glassy 40.9ZrO₂·30.1HfO₂·21.5WO₃·7.5Nb₂O₅ was studied in ML-r2SCAN+rVV10 (remark: a learned potential made the glass), where its density (d) equals 6.41 g/cm3.